compound  theory  remark  Schottky barrier Φn [eV]
monolayer WSSe (S side down) on TaN(110)  ML-r²SCAN+rVV10 with HSE06 band edges  this method failed a lab check  0.46
1L WSSe (S side down)/NiSi2(111) interface  ML-r²SCAN+rVV10 with HSE06 band edges  this method failed a lab check  0.54
1L TiS3/Rh(111) interface  ML-r²SCAN+rVV10 with HSE06 band edges  this method failed a lab check  0.21
1L GeSe/NbN(100) interface  ML-r²SCAN+rVV10 with HSE06 band edges  this method failed a lab check  0.46
1L MoS2/Cu(100) interface  ML-r²SCAN+rVV10 with HSE06 band edges  this method failed a lab check  0.57
monolayer BiOCl on Ni(111)  ML-r²SCAN+rVV10 with HSE06 band edges  this method failed a lab check  -0.33
monolayer InSe on PdBi2  ML-r²SCAN+rVV10 with HSE06 band edges  this method failed a lab check  0.08
1L BiOBr/TaN(100) interface  ML-r²SCAN+rVV10 with HSE06 band edges  this method failed a lab check  -0.81
1L ZrS2/Cr(100) interface  ML-r²SCAN+rVV10 with HSE06 band edges  this method failed a lab check  0.74
1L MoSi2N4/Cu(100) interface  ML-r²SCAN+rVV10 with HSE06 band edges  this method failed a lab check  0.13
1L GeS/TiN(110) interface  ML-r²SCAN+rVV10 with HSE06 band edges  this method failed a lab check  1.23
1L BiOBr/IrTe2 interface  ML-r²SCAN+rVV10 with HSE06 band edges  this method failed a lab check  0.17
monolayer arsenene on Sn(100)  ML-r²SCAN+rVV10 with HSE06 band edges  this method failed a lab check  0.70
monolayer phosphorene on NbN(100)  ML-r²SCAN+rVV10 with HSE06 band edges  this method failed a lab check  0.16
1L BiOCl/ZrSiTe interface  ML-r²SCAN+rVV10 with HSE06 band edges  this method failed a lab check  0.21
1L α-In2Se3 (tetrahedral In down)/PdTe2 interface  ML-r²SCAN+rVV10 with HSE06 band edges  this method failed a lab check  0.70
1L Bi2Se3/V(110) interface  ML-r²SCAN+rVV10 with HSE06 band edges  this method failed a lab check  -0.40
1L Bi2Se3/PdBi2 interface  ML-r²SCAN+rVV10 with HSE06 band edges  this method failed a lab check  -0.83
1L HfS2/MoSi2(110) interface  ML-r²SCAN+rVV10 with HSE06 band edges  this method failed a lab check  0.27
monolayer α-In2Se3 (tetrahedral In down) on Mo(100)  ML-r²SCAN+rVV10 with HSE06 band edges  this method failed a lab check  0.43
1L SnSe/CoSi2(111) interface  ML-r²SCAN+rVV10 with HSE06 band edges  this method failed a lab check  1.02
1L antimonene/NiSi2(111) interface  ML-r²SCAN+rVV10 with HSE06 band edges  this method failed a lab check  0.89
1L PtSe2/VS2 interface  ML-r²SCAN+rVV10 with HSE06 band edges  this method failed a lab check  1.23
1L SnO/TiC(100) interface  ML-r²SCAN+rVV10 with HSE06 band edges  this method failed a lab check  1.59